Estimates from a network trained on simulations for real and hypothetical materials:

ML-r²SCAN and r²SCAN+rVV10 predicts that hexagonal LiAl2(OH)6F in P6_3/mcm, No. 193 has a sub-bandgap reflectance of 0.044.

ML-DFT-HSE06 predicts that triclinic NdInO3 in P-1, No. 2 has a sub-bandgap reflectance of 0.12.

ML-r²SCAN+U+rVV10 and HSE06 predicts that orthorhombic Ba2NiPtO6 in Pmn2_1, No. 31 has a sub-bandgap reflectance of 0.19.

ML-r²SCAN and r²SCAN+rVV10 predicts that orthorhombic CsRb2AgS2 in Pnnm, No. 58 has a sub-bandgap reflectance of 0.09.

ML-DFT-HSE06 gives SrCaMgF6 in P-31c a sub-bandgap reflectance of 0.027.

ML-DFT-HSE06 gives orthorhombic BaZn2Si2O7 in Cmcm, No. 63 a sub-bandgap reflectance of 0.062.

ML-DFT-HSE06 gives triclinic AgCa2TeS3 in P1, No. 1 a sub-bandgap reflectance of 0.22.

ML-DFT-HSE06 predicts that tetragonal Ba4CaAu2O8 in I4/mmm, No. 139 has a sub-bandgap reflectance of 0.12.

ML-DFT-r2SCAN gives monoclinic K2BeSi4O10 in P2_1/c, No. 14 a sub-bandgap reflectance of 0.043.

ML-r²SCAN+U and HSE06 gives trigonal ZnGeCoF6 in P-31c, No. 163 a sub-bandgap reflectance of 0.056.

ML-DFT-HSE06 gives orthorhombic YMgB3O7 in Cmme, No. 67 a sub-bandgap reflectance of 0.08.

ML-DFT-HSE06 gives monoclinic TlMo2(AsO4)3 in C2, No. 5 a sub-bandgap reflectance of 0.10.

ML-DFT-HSE06 predicts that tetragonal MgY2F8 in I-4, No. 82 has a sub-bandgap reflectance of 0.038.

ML-DFT-r2SCAN gives Na10IClO12 in C2/m a sub-bandgap reflectance of 0.056.

ML-r²SCAN+U and HSE06 predicts that monoclinic Ca13V16O42 in Pm, No. 6 has a sub-bandgap reflectance of 0.19.

ML-DFT-r2SCAN predicts that monoclinic FrBiMgTe3 in P2_1/m, No. 11 has a sub-bandgap reflectance of 0.21.

ML-r²SCAN and HSE06 predicts that SrAgF4 in I4/mcm has a sub-bandgap reflectance of 0.051.

ML-DFT-r2SCAN predicts that Cr3InClO4 in P63/m has a sub-bandgap reflectance of 0.16.

ML-DFT-HSE06 predicts that tetragonal Sr3GeO5 in P4/ncc, No. 130 has a sub-bandgap reflectance of 0.08.

ML-DFT-HSE06 predicts that rhombohedral Sm4YSc3Te12 in R3m, No. 160 has a sub-bandgap reflectance of 0.24.

ML-DFT-HSE06 gives Cd4In3AsSe6S in C2 a sub-bandgap reflectance of 0.19.

ML-DFT-HSE06 predicts that monoclinic NiTi2O2(AsO4)2 in P2_1/c, No. 14 has a sub-bandgap reflectance of 0.11.

ML-DFT-HSE06 gives triclinic PdTi16V7O40 in P-1, No. 2 a sub-bandgap reflectance of 0.20.

ML-DFT-r2SCAN gives monoclinic Na3CaZnSi2P8 in C2/m, No. 12 a sub-bandgap reflectance of 0.21.

ML-r²SCAN and r²SCAN+rVV10 gives orthorhombic Ba7TiSnSe3S7 in Immm, No. 71 a sub-bandgap reflectance of 0.19.

ML-DFT-r2SCAN predicts that triclinic Na2AlSO4F3 in P-1, No. 2 has a sub-bandgap reflectance of 0.035.

ML-r²SCAN and r²SCAN+rVV10 predicts that orthorhombic Sn2(BF4)F3 in Pnma, No. 62 has a sub-bandgap reflectance of 0.059.

ML-DFT-HSE06 gives CsRb2Bi2Br9 in C2/c a sub-bandgap reflectance of 0.10.

ML-DFT-HSE06 predicts that orthorhombic Rb2Mn3S4 in Ibam, No. 72 has a sub-bandgap reflectance of 0.12.

ML-DFT-r2SCAN gives orthorhombic Zn7HgO16 in Imm2, No. 44 a sub-bandgap reflectance of 0.12.

ML-DFT-HSE06 predicts that orthorhombic C4H4AgF4Br2NbO in Cmce, No. 64 has a sub-bandgap reflectance of 0.07.

ML-DFT-r2SCAN gives rhombohedral BaAg6F8 in R-3, No. 148 a sub-bandgap reflectance of 0.09.